Estimates from a network trained on simulations for possibly hypothetical materials (not simulated directly).

Q: What does ML-r²SCAN give for Cr and V on each other's sites in Cr2V (P6/mmm, no. 191) (charge: 0)?
A: The site-exchange energy for two neighboring atoms is 0.7 eV.

Q: What does ML-r²SCAN give for K and Ba on each other's sites in BaK2O12S12 (P2/c, no. 13) (charge: 0)?
A: The site-exchange energy for two neighboring atoms is 0.3 eV.

Q: What does ML-r2SCAN+U give for Mg and V on each other's sites in MgO10V4 (Pmm2, no. 25) (charge: 0)?
A: The site-exchange energy for two neighboring atoms is 0.8 eV.

Task: estimate the ML-r²SCAN result for Sc and Zn on each other's sites in Sc3ZnO (Pm-3m) (charge: 0).
Answer: site-exchange energy for two neighboring atoms 3.7 eV

Q: What does ML-r²SCAN give for Bi and V on each other's sites in BiO4V (P-1, no. 2) (charge: 0)?
A: The site-exchange energy for two neighboring atoms is 2.5 eV.

Q: What does ML-r²SCAN give for Si and Ti on each other's sites in TiSi2 (I41/amd) (charge: 0)?
A: The site-exchange energy for two neighboring atoms is 3.9 eV.

Q: What does ML-r²SCAN give for Fe and Mo on each other's sites in Fe6MoO12 (R-3, no. 148) (charge: 0)?
A: The site-exchange energy for two neighboring atoms is 1.2 eV.

Q: What does ML-r²SCAN give for Ni and Li on each other's sites in LiMnNi3Pt2 (P63/mmc) (charge: 0)?
A: The site-exchange energy for two neighboring atoms is 0.4 eV.

Q: What does ML-r²SCAN give for Ni and Nb on each other's sites in GeNbNi (P-62m, no. 189) (charge: 0)?
A: The site-exchange energy for two neighboring atoms is 2.0 eV.

Q: What does ML-r²SCAN give for Al and Hf on each other's sites in AlHf3N2 (P6_3/mmc, no. 194) (charge: 0)?
A: The site-exchange energy for two neighboring atoms is 2.7 eV.

Task: estimate the ML-r²SCAN result for Al and Mo on each other's sites in MoAl12 (Im-3) (charge: 0).
Answer: site-exchange energy for two neighboring atoms 2.0 eV

Q: What does ML-r2SCAN+U give for Ga and Co on each other's sites in Co2GaO4 (Fd-3m, no. 227) (charge: 0)?
A: The site-exchange energy for two neighboring atoms is 0.5 eV.

Q: What does ML-r²SCAN give for H and In on each other's sites in HInO2 (P6_3/mmc, no. 194) (charge: 0)?
A: The site-exchange energy for two neighboring atoms is 3.5 eV.

Q: What does ML-r²SCAN give for Co and Be on each other's sites in Be2Co (P6/mmm, no. 191) (charge: 0)?
A: The site-exchange energy for two neighboring atoms is 0.9 eV.

Task: estimate the ML-r²SCAN result for Si and Mn on each other's sites in MnSi (P2_13, no. 198) (charge: 0).
Answer: site-exchange energy for two neighboring atoms 2.7 eV

Task: estimate the ML-r²SCAN result for B and Sc on each other's sites in B2Sc (P6/mmm, no. 191) (charge: 0).
Answer: site-exchange energy for two neighboring atoms 11.5 eV

Task: estimate the ML-r2SCAN+rVV10 result for Te and Se on each other's sites in Sb16Se21Te3 (P-1) (charge: 0).
Answer: site-exchange energy for two neighboring atoms 0.0 eV

Q: What does ML-r²SCAN give for Si and Be on each other's sites in BeSi4Te (P3m1) (charge: 0)?
A: The site-exchange energy for two neighboring atoms is 1.1 eV.

Q: What does ML-r²SCAN give for Sc and Ba on each other's sites in Ba5Y2Sc2Nb2S16 (Cc) (charge: 0)?
A: The site-exchange energy for two neighboring atoms is 2.0 eV.

Q: What does ML-r2SCAN+rVV10 give for S and U on each other's sites in CuKS3U (Cmcm, no. 63) (charge: 0)?
A: The site-exchange energy for two neighboring atoms is 5.8 eV.

Task: estimate the ML-r²SCAN result for La and Al on each other's sites in Al3La2Si4 (Cmce, no. 64) (charge: 0).
Answer: site-exchange energy for two neighboring atoms 2.8 eV

Q: What does ML-r²SCAN give for Ir and Zr on each other's sites in ZrIrCu (Cmcm) (charge: 0)?
A: The site-exchange energy for two neighboring atoms is 2.8 eV.

Task: estimate the ML-r²SCAN result for O and Ag on each other's sites in AgFeO2 (R-3m) (charge: 0).
Answer: site-exchange energy for two neighboring atoms 5.3 eV

Q: What does ML-r²SCAN give for Ba and Rb on each other's sites in Ba2HfO7RbTa (P4/mmm, no. 123) (charge: 0)?
A: The site-exchange energy for two neighboring atoms is 0.3 eV.

Q: What does ML-r2SCAN+rVV10 give for As and P on each other's sites in ordered InP0.75As0.25 (P-43m, no. 215) (charge: 0)?
A: The site-exchange energy for two neighboring atoms is -0.1 eV.

Q: What does ML-r2SCAN+rVV10 give for P and Sn on each other's sites in P3Sn4 (I-43d, no. 220) (charge: 0)?
A: The site-exchange energy for two neighboring atoms is 1.1 eV.

Task: estimate the ML-r²SCAN result for P and Ba on each other's sites in BaGa2O14P4 (P-1, no. 2) (charge: 0).
Answer: site-exchange energy for two neighboring atoms 7.7 eV

Q: What does ML-r²SCAN give for Ni and Pd on each other's sites in NiPd3 (P-6m2, no. 187) (charge: 0)?
A: The site-exchange energy for two neighboring atoms is 0.1 eV.

Q: What does ML-r²SCAN give for Au and Pm on each other's sites in AuHgPm (P-62m, no. 189) (charge: 0)?
A: The site-exchange energy for two neighboring atoms is 2.5 eV.

Task: estimate the ML-r²SCAN result for B and Pt on each other's sites in BPt2Y (P6_222, no. 180) (charge: 0).
Answer: site-exchange energy for two neighboring atoms 3.1 eV

Q: What does ML-r²SCAN give for Al and P on each other's sites in Ca3Eu3Al4P8 (R-3m) (charge: 0)?
A: The site-exchange energy for two neighboring atoms is 2.9 eV.

Task: estimate the ML-r2SCAN+rVV10 result for Ag and Sb on each other's sites in AgS9Sb6 (C2/m, no. 12) (charge: 0).
Answer: site-exchange energy for two neighboring atoms 0.1 eV